| Formula | Space group | Case | Functional | Remark | Result |
|---|---|---|---|---|---|
| Ca1 La3 Mg1 | C2/m | - | ML-r2SCAN | - | formation energy per atom 0.00 eV per atom |
| Se5 Y2 Zn2 | Cm | - | ML-r2SCAN | - | electronic dielectric permittivity εel (r2SCAN meta-GGA) 6.52 |
| As4 P1 S3 | Cmmm | - | ML-r2SCAN | - | estimated bandgap 0.00 eV |
| Hf3 N8 Ta1 Y3 | R-3m | - | ML-r2SCAN | - | estimated bandgap 0.00 eV |
| Au5 Cu2 Ga2 | C2/m | - | ML-r2SCAN | - | formation energy per atom -0.06 eV per atom |
| Nd2 Sr1 Te4 | Cmc2_1 | (010) surface | ML-r2SCAN+rVV10 | 4f levels left out | ionization potential 4.60 eV |
| a-HfO2 covered by W3Y | - | - | ML-r2SCAN | a learned potential made the glass; this method failed a lab check | effective workfunction Φ_eff 3.38 eV |
| As1 N1 S1 | P2_1/c | - | ML-HSE06 | - | estimated bandgap 2.72 eV |